Estimates from a network trained on simulations for materials that may not exist

Calculations on tetragonal praseodymium copper silicide PrCu₂Si₂ in I4/mmm with ML-r2SCAN yield a resistivity times mean free path along best axis of 14.0 ×10⁻¹⁶ Ω m². With ML-r2SCAN, we obtain for SrY5Zr18Ta4 in P-6 a resistivity times mean free path along best axis of 17.2 ×10⁻¹⁶ Ω m². With ML-r2SCAN, we obtain for tetragonal Fe-Co-Al compound FeCo$_{2}$Al$_{3}$ in P4/mmm, No. 123 a resistivity times mean free path along best axis of 18.3 ×10⁻¹⁶ Ω m². With ML-r2SCAN+rVV10, we obtain for tetragonal LaSnSe (lanthanum tin selenide) in I4/mmm, No. 139 a resistivity times mean free path along best axis of 13.0 ×10⁻¹⁶ Ω m². With ML-r2SCAN, we obtain for orthorhombic Sr$_{4}$Zr$_{3}$Zn$_{7}$N$_{4}$ (strontium zirconium zinc nitride) in Fmmm, No. 69 a resistivity times mean free path along best axis of 20.0 ×10⁻¹⁶ Ω m². Calculations on hexagonal La$_{2}$SnAl$_{2}$Si (lanthanum tin aluminum silicide) in P$\bar{6}$m2, No. 187 with ML-r2SCAN yield a resistivity times mean free path along best axis of 25.7 ×10⁻¹⁶ Ω m². With ML-r2SCAN, we obtain for trigonal Y-Mg-Ga compound Y$_{4}$MgGa$_{5}$ in P$\bar{3}$1m, No. 162 a resistivity times mean free path along best axis of 18.6 ×10⁻¹⁶ Ω m². Calculations on Ba5Sr5Ge4Bi2 in Pmmm with ML-r2SCAN yield a resistivity times mean free path along best axis of 147 ×10⁻¹⁶ Ω m². With ML-r2SCAN, we obtain for trigonal In$_{3}$Cu$_{2}$PtAu$_{6}$C$_{12}$ in P3m1, No. 156 a resistivity times mean free path along best axis of 20.9 ×10⁻¹⁶ Ω m². With ML-r2SCAN, we obtain for orthorhombic Y-Cu-Zn compound Y$_{2}$Cu$_{3}$Zn in Fmmm, No. 69 a resistivity times mean free path along best axis of 10.0 ×10⁻¹⁶ Ω m². Calculations on orthorhombic Sc-Ni-Rh-Au compound ScNiRhAu in Pmmm, No. 47 with ML-r2SCAN yield a resistivity times mean free path along best axis of 11.6 ×10⁻¹⁶ Ω m². With ML-r2SCAN, we obtain for monoclinic Nb-Co-Zn compound Nb$_{2}$Co$_{4}$Zn$_{3}$ in C2/m, No. 12 a resistivity times mean free path along best axis of 25.2 ×10⁻¹⁶ Ω m². Calculations on monoclinic calcium magnesium scandium telluride Ca₂MgScTe₄ in P2/m with ML-r2SCAN yield a resistivity times mean free path along best axis of 27.4 ×10⁻¹⁶ Ω m². With ML-r2SCAN, we obtain for tetragonal Sr$_{24}$Ga$_{14}$Sn$_{3}$Ge$_{21}$Pt$_{2}$ in P$\bar{4}$m2, No. 115 a resistivity times mean free path along best axis of 34.3 ×10⁻¹⁶ Ω m². Calculations on UMg2Co9 in R-3m with ML-r2SCAN yield a resistivity times mean free path along best axis of 14.7 ×10⁻¹⁶ Ω m². With ML-r2SCAN, we obtain for Ga2SiN3 in I-4m2 a resistivity times mean free path along best axis of 16.4 ×10⁻¹⁶ Ω m². Calculations on orthorhombic Cr-Rh-Zn compound Cr$_{6}$Rh$_{5}$Zn in Immm, No. 71 with ML-r2SCAN yield a resistivity times mean free path along best axis of 11.4 ×10⁻¹⁶ Ω m². Calculations on tetragonal Ti$_{7}$WAs$_{2}$ (titanium tungsten arsenide) in I4/mmm, No. 139 with ML-r2SCAN yield a resistivity times mean free path along best axis of 15.9 ×10⁻¹⁶ Ω m². With ML-r2SCAN, we obtain for tetragonal Ba-Au-Mg-Bi compound Ba$_{2}$Au$_{4}$Mg$_{3}$Bi in P$\bar{4}$m2, No. 115 a resistivity times mean free path along best axis of 19.9 ×10⁻¹⁶ Ω m². With ML-r2SCAN, we obtain for Er2Mg3Rh in P4/mmm a resistivity times mean free path along best axis of 14.6 ×10⁻¹⁶ Ω m². With ML-r2SCAN+rVV10, we obtain for Ba8AgAl2 in C2/m a resistivity times mean free path along best axis of 49.1 ×10⁻¹⁶ Ω m². With ML-r2SCAN, we obtain for tetragonal Y$_{2}$Ni$_{4}$ZnP$_{3}$ (yttrium nickel zinc phosphide) in P$\bar{4}$m2, No. 115 a resistivity times mean free path along best axis of 11.8 ×10⁻¹⁶ Ω m². With ML-r2SCAN, we obtain for tetragonal Y-Pd-Zn-In compound YPdZnIn in I$\bar{4}$m2, No. 119 a resistivity times mean free path along best axis of 13.9 ×10⁻¹⁶ Ω m². With ML-r2SCAN, we obtain for monoclinic La$_{2}$Co$_{3}$Si$_{3}$SnGe in P2$_{1}$/m, No. 11 a resistivity times mean free path along best axis of 16.1 ×10⁻¹⁶ Ω m². With ML-r2SCAN, we obtain for orthorhombic Tb$_{3}$Pd$_{4}$Sb$_{4}$ (terbium palladium antimonide) in Immm, No. 71 a resistivity times mean free path along best axis of 24.0 ×10⁻¹⁶ Ω m². Calculations on monoclinic Hf-Nb-Ni compound HfNbNi$_{3}$ in Pm, No. 6 with ML-r2SCAN yield a resistivity times mean free path along best axis of 12.6 ×10⁻¹⁶ Ω m². With ML-r2SCAN, we obtain for orthorhombic UAu$_{2}$Si$_{2}$ (uranium gold silicide) in Pmmn, No. 59 a resistivity times mean free path along best axis of 22.1 ×10⁻¹⁶ Ω m². Calculations on tetragonal Ba-Ca-La-Ga compound BaCa$_{2}$LaGa in P4/mmm, No. 123 with ML-r2SCAN yield a resistivity times mean free path along best axis of 30.5 ×10⁻¹⁶ Ω m². With ML-r2SCAN+rVV10, we obtain for Bi3As in R3m a resistivity times mean free path along best axis of 94 ×10⁻¹⁶ Ω m². Calculations on orthorhombic Ca-Hf compound Ca$_{3}$Hf in Cmcm, No. 63 with ML-r2SCAN yield a resistivity times mean free path along best axis of 27.1 ×10⁻¹⁶ Ω m². With ML-r2SCAN, we obtain for rhombohedral Sr-Ca-Cu compound SrCa$_{2}$Cu$_{9}$ in R$\bar{3}$m, No. 166 a resistivity times mean free path along best axis of 13.2 ×10⁻¹⁶ Ω m². With ML-r2SCAN, we obtain for hexagonal Sr-Ru-Sn compound Sr$_{6}$RuSn$_{2}$ in P$\bar{6}$2m, No. 189 a resistivity times mean free path along best axis of 44.5 ×10⁻¹⁶ Ω m².